Properties predicted by machine learning.

[an ML model of the study of adsorption in HSE06+D4 (starting from r2SCAN's structures)] Bi₂CaCu₂Se₁₀Sn₄ (space group P6̄m2), (112̄1) slab: S* adsorption energy ΔE_ads (hybrid DFT, HSE06+D4) = 0.0 eV
[an ML model of the study of adsorption in HSE06 (starting from r2SCAN+rVV10's structures)] GeMnPt₅ (space group P4/mmm), (001) slab: DFT-HSE06 adsorption energy of atomic oxygen = 1.2 eV
[an ML model of the study of adsorption in HSE06 (starting from r2SCAN's structures)] F₉Gd₃Li₃Ti₂Tm (space group I4/mmm), (114) slab: energy of adsorption of CO from the Heyd–Scuseria–Ernzerhof (HSE06) functional = -1.9 eV
[an ML model of the study of adsorption in HSE06+D4 (starting from r2SCAN's structures)] GaGeNb (space group Fdd2), (011) slab: H* adsorption energy ΔE_ads (hybrid DFT, HSE06+D4) = -0.5 eV